Surrogate-model predictions

{"compound": "RuO2(110)/Rh2S3(100) stack", "method": "ML-predicted r2SCAN+rVV10", "remark": "this method failed a lab check: work of separation", "work per unit area to separate the interface into two free surfaces [J m-2]": 1.5}
{"compound": "Ca4P2O(001)/CaCrO4(110) stack", "method": "ML-predicted r2SCAN+rVV10", "work per unit area to separate the interface into two free surfaces [J m-2]": 0.7}
{"compound": "Nb2O5(110) with a Bi(0001) overlayer", "method": "ML-predicted r2SCAN+rVV10", "remark": "this method failed a lab check: a work of adhesion's change between two substrates", "reversible work per unit area to separate the interface into two free surfaces [J m-2]": 0.4}
{"compound": "P63/mmc Hf(0001) on Pnma BaI2(100)", "method": "ML-predicted r2SCAN+rVV10", "remark": "this method failed a lab check: work of separation", "work per unit area to separate the interface into two free surfaces [J m-2]": 0.9}
{"compound": "CuAu(001)/Pb2O3(10-2) stack", "method": "ML-predicted r2SCAN+rVV10", "remark": "this method failed a lab check: work of separation", "work per unit area to separate the interface into two free surfaces [J m-2]": 2.1}
{"compound": "Na2O(110) with an Ag(001) overlayer", "method": "ML-predicted r2SCAN+rVV10", "remark": "this method failed a lab check: a work of adhesion's change between two substrates", "reversible work per unit area to separate the interface into two free surfaces [J m-2]": 1}
{"compound": "Ga2Te5(121)/MgO(100) stack", "method": "ML-predicted r2SCAN+rVV10", "work per unit area to separate the interface into two free surfaces [J m-2]": 0.5}
{"compound": "BeF2(10-10)/BeSiN2(010) stack", "method": "ML-predicted r2SCAN+rVV10", "work per unit area to separate the interface into two free surfaces [J m-2]": 2.3}